Surrogate-model predictions

ML-estimated r²SCAN+rVV10 predicts that the cubic ZrRh<sub>3</sub>(100)/L10 NbIr(100) interface has an ideal work of separation of 4.82 J/m².
ML-estimated r²SCAN+rVV10 predicts that the tetragonal Mn<sub>3</sub>Ga(001)/cubic GeTe(100) interface (remark: this method failed a lab check: work of separation) has an ideal work of separation of 2.2 J/m².
ML-estimated r²SCAN+rVV10 predicts that Ir(111) deposited on Sn-terminated SrSnO<sub>3</sub>(010) (remark: this method failed a lab check: a work of adhesion's change between two substrates) has an ideal work of separation of 2.13 J/m².
ML-estimated r²SCAN+rVV10 gives Hf(0001) deposited on YSi(010) (remark: this method has passed no lab check, and failed one on pairs that react) an ideal work of separation of 2.34 J/m².